These calculated values have been blurred a little, so none is exact

4H-carborundum, complex formed by a N substitutional on C and a B substitutional on Si (N_C–B_Si) by approximate HSE06 → binding energy Eb (Fermi level at the conduction band minimum, energy released on pairing) 0.9 eV
hafnium(IV) oxide in Pca2_1, #29, complex formed by a La substitutional on Hf and a C substitutional on O (La_Hf–C_O) by approximate HSE06 → binding energy Eb (neutral pair from neutral constituents, energy released on pairing) 2.86 eV
elemental silicon, complex formed by an interstitial Mn atom and a substitutional Au dopant (Mn_i–Au_Si) by approximate HSE06 (remark: Au_Si–Mn_i(+2) may not be converged; at or just beyond a band edge in HSE06) → (2+/+) charge transition level above the VBM -0.2 eV
wurtzite GaN in P63mc, Sn on Ga's site next to interstitial H by approximate HSE06 → binding energy Eb (neutral pair from neutral constituents, energy released on pairing) 1.81 eV
low quartz (silicon(IV) oxide), complex formed by a N substitutional on O and a Mg substitutional on Si (N_O–Mg_Si) by approximate HSE06 (remark: Mg_Si–N_O(-3) may not be converged; Mg_Si–N_O can rearrange into a lower defect) → binding energy Eb (Fermi level at the conduction band minimum, energy released on pairing) -2.39 eV